Estimates from a network trained on simulations for materials that may not exist

[ML-rev-vdW-DF2] Ir2Si2AsP5 [P3m1]: net spin moment = 0.000 μB per atom